compound & symmetry & system & method & remark & result \\
\hline
NaBiNiTeO₆ & P2₁, #4 & (101)-oriented surface, from the bulk band edges & ML-DFT-r2SCAN & - & E_vac − E_VBM 5.83 eV \\
SiH6Pb2C6O12 & P-1 & C and H on each other's sites, charge: 0 & ML-DFT-r2SCAN & - & swap energy ΔE_swap for two nearby atoms 1.62 eV \\
MnGa₂TeSe₃ & P1, #1 & - & ML-DFT-HSE06 & - & high-frequency dielectric constant 6.65 \\
BeReON₂H & R3m, #160 & - & ML-r2SCAN+rVV10 & - & valence-band hole effective mass 0.62 m₀ \\
Mg(0001) on ThO2(110) (fluorite structure) & - & - & ML-r2SCAN+rVV10 & this method failed a lab check & separation work 0.89 J/m² \\
In₀.₂₅Ga₀.₇₅As₀.₇₅Sb₀.₂₅/AlₓGa₁₋ₓAs (x = 0.6875) heterojunction on a (001) In₀.₃₇₅Al₀.₆₂₅As substrate & - & - & ML-HSE06+SOC & this method failed a lab check & ΔE_v (first layer relative to the second layer) 0.58 eV \\
BaS₂ & Cmce, #64 & neutral vacancy on the S sublattice, S-rich & ML-r2SCAN+rVV10 & - & E_form 0.84 eV \\
Ga₃Se₂S & C2/m, #12 & (201̄)-oriented surface & ML-r2SCAN+rVV10 & - & E_vac − E_VBM 5.81 eV \\